Surrogate-model predictions

When N on O's site next to a vacancy of Hf in monoclinic HfO2 is calculated with ML-predicted HSE06 (remark: shallow levels aren't counted), the +3/+1 charge-state transition energy above the VBM is 1.93 eV.